# Properties predicted by machine learning for known or invented materials

According to ML-r2SCAN+U, orthorhombic Ca2OBr2(101) in Ibam, orthorhombic (from the bulk band edges) has a VBM depth below vacuum of 6.32 eV. According to ML-HSE06, rhombohedral MgPdF6(10-11) in R-3, rhombohedral (from the bulk band edges) has a VBM depth below vacuum of 11.46 eV. At the ML-r2SCAN+rVV10 level, triclinic KCdSnAs2(011) in P1, triclinic (from the bulk band edges) shows a VBM depth below vacuum of 3.55 eV. At the ML-HSE06 level, triclinic C10H15CaAsO9P2(010) in P-1, triclinic (from the bulk band edges) shows a VBM depth below vacuum of 6.85 eV. At the ML-HSE06 level, orthorhombic MgSnP2(010) in Pmc21, orthorhombic (from the bulk band edges) shows a VBM depth below vacuum of 5.67 eV. According to ML-r2SCAN, orthorhombic Ag2GeTeS2(010) in Cmc21, orthorhombic (from the bulk band edges) has a VBM depth below vacuum of 5.50 eV. At the ML-HSE06 level, monoclinic K2LiTiCl6(100) in P21, monoclinic (from the bulk band edges) shows a VBM depth below vacuum of 6.23 eV. At the ML-r2SCAN level, monoclinic Tl2Zn(WO4)2·6H2O(001) in P21/c, monoclinic (from the bulk band edges) shows a VBM depth below vacuum of 6.94 eV. At the ML-r2SCAN+U level, orthorhombic PtVO4(101) in Cmmm, orthorhombic (from the bulk band edges) shows a VBM depth below vacuum of 6.09 eV. According to ML-r2SCAN+U+rVV10, monoclinic LiMo2O2Cl7(11-1) in C2/c, monoclinic (from the bulk band edges) has a VBM depth below vacuum of 7.63 eV. According to ML-r2SCAN, hexagonal GdCuOS(11-20) in P63, hexagonal (from the bulk band edges) has a VBM depth below vacuum of 3.97 eV. According to ML-HSE06, tetragonal CuAl3P2Se2(114) in P-4m2, tetragonal (from the bulk band edges) has a VBM depth below vacuum of 5.71 eV. According to ML-r2SCAN, the (021) surface of Br2Zr(SeO3)2Cl2 in Cmce (from the bulk band edges) has a VBM depth below vacuum of 7.72 eV. According to ML-r2SCAN+U, the (010) surface of NiCrO4 in Cmcm (from the bulk band edges) has a VBM depth below vacuum of 8.90 eV. According to ML-HSE06, monoclinic Sr2Cu(TaO4)2(010) in C2/m, monoclinic (from the bulk band edges) has a VBM depth below vacuum of 6.71 eV. At the ML-HSE06 level, tetragonal ordered Sn0.25Ge0.5Si0.25(110) in I-42d, tetragonal (from the bulk band edges) shows a VBM depth below vacuum of 4.85 eV.